Estimates for ideal, clean interfaces

Task: estimate the ML-predicted r2SCAN+rVV10 result for AuSn (0001) [P6₃/mmc] deposited on Ti₆O (0001) [P3̄1c].
Answer: separation work 3.43 J m⁻²

Q: What does ML-predicted r2SCAN+rVV10 give for Fm-3m Rb2O(110) on P-4m2 InGaAs2(100) [zincblende (110)]?
A: The separation work is 0.84 J m⁻².

Task: estimate the ML-predicted r2SCAN+rVV10 result for TaB (111) [Cmcm] deposited on KPrO₂ (101̄4) [R3̄m] (remark: this method failed a lab check: work of separation).
Answer: separation work 1.07 J m⁻²

Q: What does ML-predicted r2SCAN+rVV10 give for Co₂FeAl (111) [Fm3̄m] deposited on CaCd₂As₂ (0001) [P3̄m1] (remark: this method failed a lab check: work of separation)?
A: The separation work is 1.73 J m⁻².

Task: estimate the ML-predicted r2SCAN+rVV10 result for Fm-3m Co2MnAl(110) on Pm-3m Ti3AlN(110).
Answer: separation work 4.35 J m⁻²

Q: What does ML-predicted r2SCAN+rVV10 give for GaP (100) [F4̄3m] deposited on ThOS (001) [P4/nmm]?
A: The separation work is 0.97 J m⁻².

Q: What does ML-predicted r2SCAN+rVV10 give for P-6m2 NbN(10-10) on Pm-3m PdCu3(110)?
A: The separation work is 2.1 J m⁻².

Q: What does ML-predicted r2SCAN+rVV10 give for Ag (111) [Fm3̄m] deposited on ZrIr₃ (100) [Pm3̄m]?
A: The separation work is 3.15 J m⁻².

Q: What does ML-predicted r2SCAN+rVV10 give for LaCd (110) [Pm3̄m] deposited on RuO₂ (101) [P4₂/mnm]?
A: The separation work is 3.19 J m⁻².

Task: estimate the ML-predicted r2SCAN+rVV10 result for Zr₂Si (001) [I4/mcm] deposited on MgO (100) [Fm3̄m] (remark: this method failed a lab check: work of separation).
Answer: separation work 1.54 J m⁻²

Task: estimate the ML-predicted r2SCAN+rVV10 result for DyH₂ (111) [Fm3̄m] deposited on CaCrO₄ (100) [I4₁/amd] (remark: this method failed a lab check: work of separation).
Answer: separation work 2.04 J m⁻²

Q: What does ML-predicted r2SCAN+rVV10 give for Pm-3m MgPd(111) on P63/mcm Ta5N6(0001)?
A: The separation work is 2.65 J m⁻².